Throughout this document, values are a machine-learned model's estimates of what the named functional would produce, not calculations or measurements. Some random noise has been added.

For interstitial Ni placed at the FeGe-on-Ge (001) interface (remark: an idealized interface), we find the ML-estimated r²SCAN interfacial dopant segregation energy to be -1.8 eV.
According to ML-estimated HSE06, the binding energy (energy released on pairing) for neutral defects for interstitial Pd next to interstitial Zr in ZnTe (F-43m) equals 1.4 eV.
Property: relaxed work of separation; system: the Cu (111)/TiO2-ended SrTiO3 (001) (cubic perovskite structure) interface with 13.2 atoms/nm² of Al (remark: not checked against measurements); ML-estimated r²SCAN value: about 1.0 J/m2.
For the total binding energy (fully separated minus clustered, neutral charge states throughout) of a vacancy with one Be and one Sb on neighbouring lattice sites in α-germanium, ML-estimated HSE06 yields 2.1 eV.
The table lists the ML-estimated r²SCAN bulk-to-interface segregation energy for the Lu3Si5 (AlB2 type with ordered vacancies)/Si (111) interface with substitutional Sb (remark: an idealized interface) as about -1.0 eV.
At the ML-estimated HSE06 level, the binding energy (positive if they attract) (between neutral defects) for interstitial Cr next to interstitial Cu in cubic Sc2O3 (Ia-3) is about 0.5 eV.
ML-estimated r²SCAN predicts the interfacial segregation energy for the Pt interstitial where a-ScTaO4 meets Si (001) (remark: an idealized interface; a learned potential made the glass) to be -0.2 eV.
With exchange and correlation described by ML-estimated HSE06, the pair binding energy (neutral pair from neutral constituents, positive = bound) for Ba on Al's site next to interstitial O in wurtzite AlN (P63mc) is 0.9 eV.
[ML-estimated HSE06] The Eb for neutral defects (energy released on pairing) for interstitial Sc neighboring a Cu substitutional on Al in θ-Al₂O₃ (C2/m, No. 12) is about 8.65 eV.
For the segregation energy (negative when the best interface site is more stable than a site inside the semiconductor) for Se occupying one Si site sitting between the Ti5Ge3 film and the SiGe (110) surface (remark: an idealized interface), the ML-estimated r²SCAN value is about -2.4 eV.
For a complex of one vacancy and one Se and one As on adjoining lattice sites in diamond-cubic germanium (Fd-3m, #227) (remark: all defects neutral), we find the ML-estimated HSE06 overall binding energy to be about 3.8 eV.
